Learned estimates of DFT results for real and hypothetical materials.

Calculations on YMg4Zn5 (space group P4/mmm, #123) with ML-r2SCAN yield an average interband contribution to Im(ε) in the 800–2500 nm range of 59.